Surrogate-model predictions

compound & theory & remark & work of separation [J/m²] \\
\hline
Hf(0001) on YF3(010) (β-YF3 structure) & ML-predicted r2SCAN+rVV10 & this method failed a lab check: a work of adhesion's change between two substrates & 0.8 \\
Ta$_{2}$Se$_{3}$ (10-1) (P2$_{1}$/m)/GaF$_{3}$ (01-12) (R-3c) & ML-predicted r2SCAN+rVV10 & this method failed a lab check: work of separation & 0.46 \\
SrMg$_{2}$As$_{2}$ (0001) (P-3m1)/K$_{3}$P (10-10) (P6$_{3}$/mmc) & ML-predicted r2SCAN+rVV10 & - & 0.5 \\
P6/mmm YCu5(10-10) on P-6m2 MoC(11-20) & ML-predicted r2SCAN+rVV10 & - & 3.64 \\
Li (100) (Im-3m)/LiTl (110) (Pm-3m) & ML-predicted r2SCAN+rVV10 & - & 1.13 \\
P63mc MgTe(11-20) on Cmce Bi2TeO6(010) & ML-predicted r2SCAN+rVV10 & - & 1.39 \\
Zr (0001)/MgGa$_{2}$O$_{4}$ (001) stack & ML-predicted r2SCAN+rVV10 & this method failed a lab check: a work of adhesion's change between two substrates & 2.37 \\
Fm-3m Al(100) on Pm-3m SrHg(100) & ML-predicted r2SCAN+rVV10 & - & 1.82 \\
YSi (010) (Cmcm)/ZrSe$_{3}$ (001) (P2$_{1}$/m) & ML-predicted r2SCAN+rVV10 & this method failed a lab check: work of separation & 1.8 \\
Ti$_{8}$C$_{5}$ (01-12) (R-3m)/PdSi (101) (Pnma) & ML-predicted r2SCAN+rVV10 & - & 2.94 \\
TaIr$_{3}$ (100) (Pm-3m)/YOF (0001) (R-3m) & ML-predicted r2SCAN+rVV10 & this method failed a lab check: work of separation & 0.74 \\
Ru (0001)/Si$_{2}$N$_{2}$O (110) stack & ML-predicted r2SCAN+rVV10 & this method failed its lab check & 2.14 \\
Cu$_{2}$SnS$_{3}$ (010) (Cc)/BaF$_{2}$ (110) (Fm-3m) & ML-predicted r2SCAN+rVV10 & - & 0.56 \\
Pbam Y4C5(110) on Pnma GeS(100) & ML-predicted r2SCAN+rVV10 & this method failed a lab check: work of separation & 1.26 \\
ZnSe$_{2}$ (100) (Pa-3)/Ba$_{2}$PdF$_{6}$ (100) (Cmce) & ML-predicted r2SCAN+rVV10 & - & 0.82 \\
LaRh$_{2}$ (111) (Fd-3m)/ZrW$_{2}$ (111) (Fd-3m) & ML-predicted r2SCAN+rVV10 & - & 4.87 \\